README: all listed values are machine-learned estimates of what the stated method would give and should not be cited as calculations or measurements. Some random noise has been added.

With ML-predicted HSE06, the attachment energy (one extra neutral interstitial joining a neutral cluster, positive if bound) for the defect in Ge made by adding the Fe_i defect to a monovacancy with two P substituted in its first shell is about 3.7 eV.
According to ML-predicted r2SCAN, the solute segregation energy (energy with the dopant at its preferred interface site less that with it in the semiconductor) for an interface between ScRh3 and Si(001) containing the Te_Si substitutional defect (remark: an idealized interface) equals about -1.8 eV.
Entry for one Cl atom in an interstitial position added to a cluster of three Zn substituted next to a vacancy in Si (Fd-3m): ML-predicted HSE06 incremental binding energy (separate cluster and interstitial minus the combined complex, all neutral) = 5.2 eV.
In the ML-predicted r2SCAN+rVV10 description of MgO(110) (rock salt structure) coated with K(110), with 2.67 ML of B at the boundary (remark: this method failed a lab check: a work of adhesion's change between two substrates), the relaxed interfacial work of separation is 1.12 J/m2.
The entry for a complex of the P-on-Sb substitution and the Na interstitial at nearest-neighbour separation in GaSb (F-43m) (remark: all defects neutral) records the ML-predicted HSE06 pairwise binding energy as 0.57 eV.
Question: For an extra Pt atom between lattice sites in the interfacial region of Re (hcp)/Ge(001) (remark: an idealized interface), what is the segregation energy (dopant energy at the best interface site minus that inside the semiconductor) in ML-predicted r2SCAN? Answer: about -2.07 eV.
The table lists the ML-predicted r2SCAN relaxed work of separation for a layer of In(101) on a substrate of BaF2(111) (fluorite structure) with O at a dose of 1.2e15 cm^-2 sandwiched between them (remark: not checked against measurements) as 0.36 J/m2.
The table lists the ML-predicted HSE06 neutral-pair binding energy for Cu occupying one Ge site next to the F-on-Ge substitution in SiGe, ordered as zinc blende (the real alloy is random) as 1.02 eV.
The ML-predicted HSE06 data give the binding energy (cost of moving the two defects far apart, all species neutral) for the nearest-neighbour configuration of the Hf_Ge substitutional defect and Ta occupying one Si site in SiGe (F-43m) as 2.0 eV.
Here the bulk-to-interface transfer energy (dopant energy at the best interface site minus that in the semiconductor) for the Ir2Si/Si(110) interface with a single Ru interstitial (remark: an idealized interface) is given by ML-predicted r2SCAN as -3.2 eV.
For the work of separation of an interface holding O at an areal density of 11.5 nm^-2 between Cu(001) and Sr-ended SrMoO3(001) (cubic perovskite structure) (remark: this method has passed no lab check, and failed one on pairs that react), ML-predicted r2SCAN+rVV10 yields 2.6 J/m2.
Turning to an extra Ru atom between lattice sites where Cd meets SiGe(001) (remark: an idealized interface), the ML-predicted r2SCAN best-site segregation energy (interface minus semiconductor interior) amounts to about -1.4 eV.
For a single Sb atom replacing Zn directly beside an interstitial Nb atom in ZnSe (F-43m) (remark: all defects neutral), the ML-predicted HSE06 pair binding energy is 1.9 eV.
The ML-predicted HSE06 value of the neutral-state binding energy for a defect pair in SiGe with the Nb-on-Si substitution next to substitutional Ba on the Ge site is about 3.86 eV.
For Al(001)/β-gallia-type Ga2O3(010) with 0.92 ML of Mg between film and substrate (remark: not checked against measurements), the relaxed film-substrate work of separation expected from ML-predicted r2SCAN is 1.5 J/m².
We report the ML-predicted r2SCAN interface segregation energy (lowest-energy interface site minus semiconductor bulk site) for the Re (hcp)/SiGe(001) interface with B on the Si sublattice (remark: an idealized interface) as -1.11 eV.
ML-predicted HSE06 | substitutional La on the Ga site and the Al interstitial side by side in zinc-blende GaAs | neutral-pair binding energy | about 1.0 eV
